# Learned estimates of DFT results (not calculations)

According to ML-r²SCAN, Sr2RhCu3As4 in P-3, trigonal has an interband ε2 (0.75 eV) of 42.5.

According to ML-r²SCAN, V6Ag5As in Immm, orthorhombic has an interband ε2 (0.75 eV) of 36.6.